Surrogate-model predictions

face-centered cubic Pt (110) on a hexagonal Re (0001) substrate
functional: ML-estimated r2SCAN+rVV10
work of separation per unit area: 4.6 J/m²

P4/nmm ZrS(001) on P2/c InNbO4(110)
functional: ML-estimated r2SCAN+rVV10
remark: this method failed a lab check: work of separation
work of separation per unit area: 1.2 J/m²

CrSi2-type TaGe2 (10-11) on a cubic Ir (111) substrate
functional: ML-estimated r2SCAN+rVV10
work of separation per unit area: 4 J/m²

P63/mmc InSe(0001) on Fm-3m CaF2(111)
functional: ML-estimated r2SCAN+rVV10
work of separation per unit area: 0.3 J/m²

rhombohedral TlBiS2 (0001) on a rhombohedral KTbS2 (0001) substrate
functional: ML-estimated r2SCAN+rVV10
work of separation per unit area: 0.8 J/m²

Fm-3m ZrB12(110) on Fd-3m Bi2Ir2O7(110)
functional: ML-estimated r2SCAN+rVV10
work of separation per unit area: 4 J/m²

rhombohedral GeSb2Te4 (0001) on a trigonal Hf2N2S (0001) substrate
functional: ML-estimated r2SCAN+rVV10
work of separation per unit area: 0.3 J/m²

Pm-3m NdZn(110) on P-31c Ti6O(0001)
functional: ML-estimated r2SCAN+rVV10
work of separation per unit area: 3 J/m²

cubic Ir (111) on a cubic BAs (111)B substrate
functional: ML-estimated r2SCAN+rVV10
remark: this method failed a lab check: work of separation
work of separation per unit area: 3.3 J/m²

trigonal CaMg2Bi2 (0001) on a cubic Cs2PbCl6 (111) substrate
functional: ML-estimated r2SCAN+rVV10
work of separation per unit area: 1.2 J/m²

trigonal Sb2Te (0001) on a rhombohedral Ni3C (10-14) substrate
functional: ML-estimated r2SCAN+rVV10
work of separation per unit area: 2.2 J/m²

hexagonal Zr5Si3 (10-10) on an orthorhombic PdSe2 (001) substrate
functional: ML-estimated r2SCAN+rVV10
remark: this method failed a lab check: work of separation
work of separation per unit area: 2.7 J/m²

orthorhombic Pt2Ge3 (001) on an orthorhombic Ba2ZnBi2 (110) substrate
functional: ML-estimated r2SCAN+rVV10
remark: this method failed a lab check: work of separation
work of separation per unit area: 1.1 J/m²

hexagonal Tc (10-10) on a B1 NdTe (100) substrate
functional: ML-estimated r2SCAN+rVV10
work of separation per unit area: 2.5 J/m²

P63/mmc Zr(10-10) on P-3m1 CaMg2N2(10-11)
functional: ML-estimated r2SCAN+rVV10
remark: this method failed a lab check: work of separation
work of separation per unit area: 1.9 J/m²

L12 TmIn3 (100) on a body-centered cubic V (100) substrate
functional: ML-estimated r2SCAN+rVV10
work of separation per unit area: 3.2 J/m²

Pb(111) on PdCoO2(01−11) (delafossite structure)
functional: ML-estimated r2SCAN+rVV10
remark: this method has passed no lab check, and failed one on pairs that react
interface separation energy: 1.7 J/m²

orthorhombic YGe3 (010) on a tetragonal CrO2 (100) substrate
functional: ML-estimated r2SCAN+rVV10
work of separation per unit area: 3.1 J/m²

monoclinic CuAl (001) on a Cu3Au-type HfIr3 (100) substrate
functional: ML-estimated r2SCAN+rVV10
work of separation per unit area: 6.1 J/m²

orthorhombic NbB (010) on a cubic Bi4Si3O12 (100) substrate
functional: ML-estimated r2SCAN+rVV10
remark: this method failed a lab check: work of separation
work of separation per unit area: 2.6 J/m²

face-centered cubic Al (100) on an orthorhombic Pd2B (110) substrate
functional: ML-estimated r2SCAN+rVV10
work of separation per unit area: 2.8 J/m²

orthorhombic Zr2Se (100) on a tetragonal Pt2Si (100) substrate
functional: ML-estimated r2SCAN+rVV10
work of separation per unit area: 2.2 J/m²

cubic LaPd3 (100) on a hexagonal YSF (10-10) substrate
functional: ML-estimated r2SCAN+rVV10
remark: this method failed a lab check: work of separation
work of separation per unit area: 0.9 J/m²

cubic GaP (100) on an orthorhombic TiP2S6 (100) substrate
functional: ML-estimated r2SCAN+rVV10
work of separation per unit area: 0.3 J/m²